# Neural-network predictions (not calculations)

Task: estimate the ML-r²SCAN result for Al2O3–SiO2–TiO2 glass (38.9 mol% Al2O3, 50 mol% SiO2, 11.1 mol% TiO2) (remark: a learned potential made the glass).
Answer: estimated E_gap (incl. tail states) 3.19 eV

Q: What does ML-r²SCAN give for amorphous Si58Al26Y16 oxynitride with 31% N (remark: a learned potential made the glass)?
A: The estimated E_gap (incl. tail states) is 3.59 eV.

Q: What does ML-r²SCAN give for Al2O3-TiO2 glass (molar ratio 90.5:9.5) (remark: a learned potential made the glass)?
A: The estimated E_gap (incl. tail states) is 3.28 eV.

Q: What does ML-r²SCAN give for Si0.74Al0.24Y0.02O1.43N0.29 glass (remark: a learned potential made the glass)?
A: The estimated E_gap (incl. tail states) is 3.96 eV.